Neural-network predictions for possibly hypothetical materials

When Ag2HgPTe2S2 in #5 is calculated with ML-r²SCAN, the hole eff. mass is 0.90 m₀.
When migration of the Cu vacancy in barium copper indium sulfide (Ba2CuInS4) in #11 (ion charge: 1, path: the easiest) is calculated with ML-r²SCAN+rVV10 on a learned potential's paths, the activation energy for migration is 1.08 eV.
When an AlSb0.9375As0.0625/Ga0.625In0.375Sb heterostructure, coherently strained to (001)-oriented AlSb is calculated with ML-HSE06 + spin-orbit coupling (remark: this method failed a lab check), the VBO (AlAs0.0625Sb0.9375 relative to In0.375Ga0.625Sb) is -0.56 eV.
When the (101) surface of Ti4VC4 in C2/m is calculated with ML-r²SCAN, the work function Φ is 3.93 eV.
When the (111) surface plane of Pt-Mn-Zn compound Pt2MnZn in #225 is calculated with ML-r²SCAN, the work function Φ is 4.41 eV.
When Tl(0001) on ZrSi(210) (FeB structure) is calculated with ML-r²SCAN+rVV10 (remark: this method failed a lab check), the interfacial cleavage energy is 1.27 J m-2.
When a film of PtGe on AlGaN2(0001) is calculated with ML-r²SCAN with HSE06 band edges (remark: this method failed a lab check), the Schottky barrier Φn is 2.11 eV.
We ran ML-HSE06 on Ag5InF8 in C2/m and found that its high-frequency dielectric constant is 2.85.
When lithium titanium vanadium nitride (Li2Ti2VN5) in #5 is calculated with ML-r²SCANh, the static dielectric constant ε0 is 80.
When SrPdNb11 in C2/m is calculated with ML-r²SCAN, the predicted band gap is 0.00 eV.
When a Fe2B(101)/Sm2O2S(01-11) stack, coincidence cell 2 is calculated with ML-r²SCAN+rVV10 with HSE06 band edges (remark: this method failed a lab check; 4f levels left out), the Schottky barrier Φn is 1.28 eV.
When CaHf(BO3)2 in #148 is calculated with ML-HSE06 (remark: without LO-TO splitting), the top zone-centre optical mode is 1267 cm-1.
We ran ML-r²SCAN on the (112) surface of Sc2(HVO3)3 in Pc (from the bulk band edges) and found that its ionization potential is 4.64 eV.
We ran ML-r²SCAN on a neutral vacancy on the Al sublattice in aluminum gallium oxide (Al4Ga6O15) in #146 (Al-rich) and found that its E_form is 12.52 eV.
We ran ML-r²SCAN on the Zr-Co-Pd compound Zr2Co2Pd in #127 and found that its predicted band gap is 0.00 eV.
We ran ML-r²SCAN on a film of Pd3Sn on ZnO(0001) and found that its interfacial energy is 1.21 J m-2.
We ran ML-r²SCAN on CuGa3As2Te2 in C2 and found that its G-modulus is 35.7 GPa.
When Mg3Al3Sb3Te4Se in #1 is calculated with ML-HSE06+D3, the formation energy is -0.61 eV atom⁻¹.
We ran ML-r²SCAN on MgMnAl4 in C2 and found that its bulk modulus B is 76 GPa.
We ran ML-r²SCAN+rVV10 with HSE06 band edges on the lithium niobate-structured LiTaO3(11−20)/Ti(0001) interface and found that its Schottky barrier Φn is 0.86 eV.
We ran ML-r²SCAN+rVV10 on the (001) surface of GaCl3 in C2/m and found that its ionization potential is 8.29 eV.
When titanium zirconium carbide (TiZr3C4) in #160 is calculated with ML-r²SCAN, the predicted band gap is 0.00 eV.
We ran ML-r²SCAN on the (131) surface plane of Sr-Ni-Ga compound SrNiGa3 in #63 and found that its work function Φ is 3.60 eV.
We ran ML-r²SCAN+rVV10 on amorphous Se-As-Ag (29 at.% As and 14 at.% Ag, balance Se) (remark: a learned potential made the glass) and found that its formation energy E_f is -0.02 eV atom⁻¹.
We ran ML-r²SCAN+rVV10 with HSE06 band edges on a ZrGe2(001)/Cs2PtC2(10-10) stack (remark: this method failed a lab check) and found that its Schottky barrier Φn is 1.54 eV.
When a La2Sn2O7(100)/Cu2ZnSnS4(100) stack is calculated with ML-r²SCAN+rVV10 with HSE06 band edges, the VBO (La2Sn2O7 relative to Cu2ZnSnS4) is -2.24 eV.
When amorphous SiMgON (22.9 at.% Si, 18.7 at.% Mg, 46.1 at.% O and 12.3 at.% N) is calculated with ML-r²SCAN (remark: a learned potential made the glass), the energy of formation is -2.50 eV atom⁻¹.
We ran ML-r²SCAN on a neutral vacancy on the La sublattice in La-Ag-Ga compound La3Ag8Ga3 in #12 (La-rich) and found that its E_form is 2.96 eV.
When barium platinum tin oxide (Ba2PtSnO6) in #166 is calculated with ML-HSE06, the high-frequency dielectric constant is 4.56.
We ran ML-r²SCAN+rVV10 with HSE06 band edges on an YMg(110)/CaO(100) stack (remark: this method failed a lab check) and found that its Schottky barrier Φn is 0.92 eV.
We ran ML-r²SCAN+U on barium chromium oxide (Ba3Cr2O6) in #139 (remark: without LO-TO splitting) and found that its top zone-centre optical mode is 564 cm-1.
We ran ML-r²SCAN with hybrid band edges on a film of a-Dy0.7La0.3O1.5 on InSb (remark: a learned potential made the glass; this method failed a lab check; 4f levels left out) and found that its CBO (Dy0.7La0.3O1.5 relative to InSb) is 3.00 eV.